Estimated by a model fitted to DFT

ML-predicted r2SCAN+rVV10 gives Ta(100) on Ca4As2O(001) (remark: this method failed a lab check: work of separation) a work of separation of 1.4 J/m².
ML-predicted r2SCAN+rVV10 predicts that TiRe(110) on Ta5Si3(110) has a work of separation of 5.3 J/m².
ML-predicted r2SCAN+rVV10 gives Cr(100) on SrN6(011) (remark: this method failed a lab check: work of separation) a work of separation of 1.6 J/m².
ML-predicted r2SCAN+rVV10 gives P6/mmm CoSn(20-21) on I-42d ZnCN2(110) (remark: this method failed a lab check: work of separation) a work of separation of 0.8 J/m².